# Machine-learning estimates for possibly hypothetical materials (not calculations)

Q: What does ML-r²SCAN with HSE06 band edges give for an O-on-As substitution in orthorhombic iron arsenide FeAs$_{4}$ (space group C222$_{1}$, #20) (defect formation energy minimized over growth conditions) (remark: further charges may be stable)?
A: The defect formation energy with E$_{F}$ halfway between the VBM and CBM is 2.32 eV.

Q: What does ML-r²SCAN+rVV10 give for amorphous Sb36Ge14Ga22Sn28 (remark: a learned potential made the glass)?
A: The elastic modulus is 48.8 GPa.